At the ML-r²SCAN shifted to the HSE06 gap level, K2SrCaF6 in C2/m shows a direct absorption onset at α = 10 μm⁻¹ of 9.5 eV. At the ML-DFT-r2SCAN level, Zr2TaAgN in Cmcm shows an interband imaginary permittivity ε″ at 2 eV of 22. According to ML-r²SCAN+U and HSE06, BeNiSiO4 in Pnma has an ε_ionic of 3.7. According to ML-DFT-r2SCAN, Cr2ZrNi9 in P4/mmm has a ⟨ε2^inter⟩ (800–2500 nm) of 41. At the ML-r²SCAN with HSE06 band edges level, Sb on Sn's site in Cu2BeSnSe4 in I-4 (in the growth that favours it most) (remark: further charges may be stable) shows a formation energy in the +1 charge state with the Fermi level at the valence band maximum of 0.2 eV. According to ML-r²SCAN and HSE06, RbYP2S7 in C2 has a longitudinal piezoelectric e constant maximised over direction of 0.3 C/m2. According to ML-r²SCAN+rVV10, hexagonal Co(0001) deposited on zinc-blende AlSb(100) has an interfacial dipole energy of -0.2 eV. At the ML-DFT-r2SCAN level, Tb2PrY9 in P4/mmm shows a density of states at the Fermi energy of 1.1 per eV per atom. At the ML-DFT-r2SCAN level, ZrPdIn2 in P2_1/m shows an interband imaginary permittivity ε″ at 5 eV of 10. According to ML-r²SCAN shifted to the HSE06 gap, YCo3O6 in P21/c has an optical birefringence (λ → ∞) of 0.12. According to ML-DFT-r2SCAN, PbMgO3 in Pnma has an elastic constant C11 of 244 GPa. At the ML-r²SCAN+rVV10 shifted to the HSE06 gap level, Rb2PdI2Cl2 in Pmm2 shows a n(589 nm) of 2.0. According to ML-DFT-r2SCAN, Sc2Pd6ZnAs in C2/m has an estimated fundamental gap including spin–orbit effects of 0.0 eV. At the ML-r²SCAN+rVV10 level, Ba2CaPd3Co4 in P-4m2 shows a solar absorptance αs (opaque) of 47 %. According to ML-DFT-r2SCAN, Ni2RhPdSi2 in P4mm has a resistivity–mean free path product along the worst axis of 18 ×10⁻¹⁶ Ω m². At the ML-DFT-r2SCAN level, LiBa3SbO6 in R-3c shows an average elastic wave velocity vm of 2.9 km s⁻¹. According to ML-DFT-r2SCAN, LaPr3Al2Rh4 in P4_2mc has an interband imaginary permittivity ε″ at 2 eV of 20. At the ML-DFT-r2SCAN level, Sr2F3Cl in P-3m1 (T = 300 K) shows a c-axis lattice thermal conductivity of 2.2 W m-1 K-1. According to ML-DFT-r2SCAN, Sc2V3Ge4 in P21/c has a largest local spin moment inside an integration sphere of 1.0 μ_B. According to ML-DFT-r2SCAN, V2WSc in F-43m has a volume of 16 Å³ per atom. According to ML-r²SCAN shifted to the HSE06 gap with spin–orbit coupling, CeZrN2Te in R3 has an ordinary refractive index at 589 nm of 3.7. At the ML-DFT-r2SCAN level, SrMgPd4N4 in R3m shows a −Re(ε)/Im(ε) at a wavelength of 633 nm of 0.2. According to ML-DFT-r2SCAN, Sr3Cu2Ge7 in R-3m has a minimum principal-axis bare plasma energy ħω_p,min of 2.5 eV. According to ML-DFT-r2SCAN, Ca10(SbO4)6Te in P-3 has a hole effective mass in the ab plane of 8 m₀.